Estimates for ideal, clean interfaces

R-3m Bi(01-15) on Cmcm Hf3AlN(021) was studied in ML-r2SCAN+rVV10, where its work of separation (WoS) equals 1.93 J m-2.
Within ML-r2SCAN+rVV10, GaN(100) [F-43m] deposited on CoF2(100) [P4_2/mnm] is found to have a work of separation (WoS) of 2.06 J m-2.
Within ML-r2SCAN+rVV10, KBr(100) [Fm-3m] deposited on CaF2(111) [Fm-3m] is found to have a work of separation (WoS) of 0.24 J m-2.
P4/mmm Ba2Nb5O9(001) on P-4m2 AlInP2(001) [zincblende (100)] was studied in ML-r2SCAN+rVV10 (remark: this method failed a lab check: work of separation), where its work of separation (WoS) equals 1.3 J m-2.
Within ML-r2SCAN+rVV10, MgAl2O4(100) [Fd-3m] deposited on FeSe2(101) [Pnnm] is found to have a work of separation (WoS) of 1.45 J m-2.
Within ML-r2SCAN+rVV10, HoTl(110) [Pm-3m] deposited on Ru2Si(010) [Pnma] is found to have a work of separation (WoS) of 3.26 J m-2.
Pm-3n Mo3Si(100) on P21 HfZrO4(001) [ferroelectric hafnia (100)] was studied in ML-r2SCAN+rVV10 (remark: this method failed a lab check: work of separation), where its work of separation (WoS) equals 2.07 J m-2.
Within ML-r2SCAN+rVV10, Hf2Si(211) [I4/mcm] deposited on Ir(111) [Fm-3m] is found to have a work of separation (WoS) of 5.37 J m-2.